At the ML-r2SCAN meta-GGA level, Y<sub>3</sub>Ga in contact with ZrO<sub>2</sub> (remark: a learned potential made the glass; this method failed a lab check) shows an effective work function of 3.56 eV.
According to ML-r2SCAN meta-GGA, Sr<sub>5</sub>La<sub>2</sub>Mg<sub>6</sub>ScBe<sub>26</sub> (space group P-1) has a shear elastic modulus of 36.9 GPa.